Estimates, from a fitted model

# ML-estimated highest optical phonon frequency [cm⁻¹]; ML-estimated bulk modulus B [gigapascals]; ML-estimated formation enthalpy [eV atom⁻¹]; ML-estimated melting temperature [K]; ML-estimated atomic volume [Å³]
Ti₂ZnO₆ is 817 159 -2.75 1600 11.28
Cu₂NaPO₅ is 1221 71 -1.81 1300 11.37
MnCeSe is 226 63 -1.32 1800 22.5
CaMgGe₂O₆ is 878 107 -2.60 1700 11.73
Fe₇NdP₇O₂₂ is 1110 95 -2.27 1300 11.84
Zr₃Si is 330 115 -0.63 2100 20.3
SnCdNa₂Te₄ is 208 20.1 -0.62 940 31.3
S₃Tl₂ is 386 23.9 -0.24 660 25.8
In₂Al₂MnO₇ is 755 179 -2.58 1900 11.45
KTe2Br is 165 15.7 -0.82 670 36.1
Ge₂CuSeO₆ (Fm3̄m) is 883 63 -1.33 1100 12.82
Gd0.9Eu0.1H3S3 (P63/m) is 2165 34.7 -1.01 810 15.58
GdCr3(AlO3)4 is 797 235 -3.10 2200 9.42
SnInTe is 166 33.0 -0.28 740 30.9
Mn₃Cl₄O₁₅ is 1090 19.2 -0.50 490 14.81
Sc₂AsPO₈ is 1047 174 -2.92 1700 11.00